Machine-learning estimates, not calculations

| Crystal | Theory | Remark | Result |
|---|---|---|---|
| Fm-3m SrCl2(110) on F-43m GaSb(110) | ML-predicted r2SCAN+rVV10 | - | work of interfacial separation 0.31 J/m² |
| AlTi4N3(0001)/GdAlO3(110) | ML-predicted r2SCAN+rVV10 | this method failed a lab check: work of separation | work of interfacial separation 2.38 J/m² |
| cubic NbN(100)/B2O3(01-11) | ML-predicted r2SCAN+rVV10 | this method failed a lab check: work of separation | work of interfacial separation 0.57 J/m² |
| NiSb2(101)/LiBr(110) | ML-predicted r2SCAN+rVV10 | this method failed a lab check: work of separation | work of interfacial separation 0.25 J/m² |
| ZnCr2O4(100)/NdScO3(101) | ML-predicted r2SCAN+rVV10 | - | work of interfacial separation 2.83 J/m² |
| HgIn(10-14)/TiGe2(111) | ML-predicted r2SCAN+rVV10 | - | work of interfacial separation 1.19 J/m² |
| TiN(001) on SnO2-ended BaSnO3(001) (cubic perovskite structure) | ML-predicted r2SCAN+rVV10 | this method failed a lab check: a work of adhesion's change between two substrates | work of separation (WoS) 2.12 J/m² |
| WP2(010)/ScAlCO(01-12) | ML-predicted r2SCAN+rVV10 | this method failed a lab check: work of separation | work of interfacial separation 1.64 J/m² |
| P4/nmm PrOCl(001) on Fm-3m CsH(100) | ML-predicted r2SCAN+rVV10 | - | work of interfacial separation 0.18 J/m² |
| PtSn2(111)/rhombohedral MoS2(0001) | ML-predicted r2SCAN+rVV10 | this method failed a lab check: work of separation | work of interfacial separation 0.42 J/m² |
| TiSi2(001) (Cmcm)/Ac(111) | ML-predicted r2SCAN+rVV10 | - | work of interfacial separation 2.29 J/m² |
| interface between Ag(001) and Mo-ended SrMoO3(001) (cubic perovskite type) | ML-predicted r2SCAN+rVV10 | this method has passed no lab check, and failed one on pairs that react | work of separation (WoS) 1.27 J/m² |
| Pm-3m YPd3(111) on Pm-3m CoAl(100) | ML-predicted r2SCAN+rVV10 | - | work of interfacial separation 3.86 J/m² |
| Pm-3m SrHg(110) on P4/mmm TiAl(110) | ML-predicted r2SCAN+rVV10 | - | work of interfacial separation 1.68 J/m² |
| NbRu(110)/MoO3(100) | ML-predicted r2SCAN+rVV10 | this method failed a lab check: work of separation | work of interfacial separation 2.42 J/m² |
| TaSb2(20-1)/TiO2(100) (P42/mnm) | ML-predicted r2SCAN+rVV10 | this method failed a lab check: work of separation | work of interfacial separation 0.38 J/m² |